Surrogate-model predictions

alpha-Al₂O₃ (space group R3̄c), germanium on the aluminum site paired with copper in an interstitial position; surrogate HSE06 (remark: shallow levels aren't counted); transition level above valence band (+4/+3) 0.25 eV